Wherever a method is named below, the value is a machine-learned estimate of what it would give, not a calculation or measurement. Some random noise has been added.

Question: For a pair made of Ge replacing Hf and Br replacing O in hafnon (hafnium orthosilicate), what is the pairing energy (neutral defects, energy cost of separating the pair) in estimated HSE06 hybrid DFT? Answer: about 1.4 eV.
According to estimated HSE06 hybrid DFT, the pairing energy (energy released on pairing) for neutral defects for a defect pair of a Nb interstitial defect and Zn-site Zr in zincblende zinc(II) sulfide equals 1.76 eV.
If estimated HSE06 hybrid DFT is used for a nearest-neighbor Sb_O–As_O pair in alpha-quartz silica (P3_221, trigonal), the resulting E_b (neutral defects, isolated defects minus complex) is 1.1 eV.
We consider the aluminum-tin pair (Al_i–Sn_Al) in wurtzite AlN, for which the estimated HSE06 hybrid DFT binding energy (positive if they attract) (between neutral defects) is -0.33 eV.
The binding energy for the product of an added Zn atom on top of the layer falling into a vacancy left by a missing Mo atom in single-layer MoSe2 (remark: all defects neutral), according to estimated HSE06 hybrid DFT, is 4.2 eV.
Estimated complex binding energy for neutral pair from neutral constituents (positive if bound) for an In–P defect pair (In<sub>Al</sub>–P<sub>As</sub>) in zinc-blende aluminum arsenide (F-43m) (estimated HSE06 hybrid DFT): 0.6 eV.
Note that the estimated HSE06 hybrid DFT binding energy Eb for neutral defects (positive = bound) for an arsenic substitutional on tungsten neighboring a rhenium substitutional on tungsten in 2H-tungsten disulfide (P6_3/mmc, #194) is 0.57 eV.
Within estimated HSE06 hybrid DFT, the E_b (positive = bound) for neutral pair from neutral constituents for interstitial Mn next to interstitial Na in HfZrO4 (Pc, an ordered alloy) comes to 0.94 eV.
At the estimated HSE06 hybrid DFT level, the E$_b$ (neutral defects, positive means attraction) for a sulfur-for-nitrogen substitution neighboring a scandium-for-boron substitution ($\mathrm{S_{N}}$–$\mathrm{Sc_{B}}$) in hexagonal BN is 2.3 eV.
The estimated HSE06 hybrid DFT number for the binding energy (neutral defects, positive = bound) of a N–Al defect pair (N_O–Al_In) in cubic In₂O₃ is -0.2 eV.
Density functional theory with estimated HSE06 hybrid DFT puts the E_bind (> 0 is attractive) for neutral pair from neutral constituents for Be on Ce's site next to interstitial Ag in ceria (CeO2) (Fm-3m) at 4.7 eV.
For reference, the estimated HSE06 hybrid DFT complex binding energy for neutral pair from neutral constituents (energy released on pairing) for a pair made of a Te vacancy defect and an As substitutional on Te (VTe–AsTe) in zinc telluride (F-43m, no. 216) is about 2.06 eV.
What does estimated HSE06 hybrid DFT give for the E_bind for neutral pair from neutral constituents (isolated defects minus complex) of the Se_O-Te_O associate in rutile titanium dioxide (P4_2/mnm, No. 136)? about 1.21 eV.
The value we adopt for the estimated HSE06 hybrid DFT neutral-state binding energy of the 1NN complex of an extra C atom on the monolayer with the Nb adatom in single-layer WSe2 is 3.9 eV.
For the E<sub>b</sub> for neutral defects (isolated defects minus complex) of Ga incorporated on the Sc sublattice next to Hf incorporated on the Sc sublattice in cubic Sc<sub>2</sub>O<sub>3</sub> (Ia-3), estimated HSE06 hybrid DFT yields 0.54 eV.
The table lists the estimated HSE06 hybrid DFT binding energy E_b (neutral defects, energy cost of separating the pair) for C_{N}-Ti_{Ga} in wurtzite GaN as 3.1 eV.
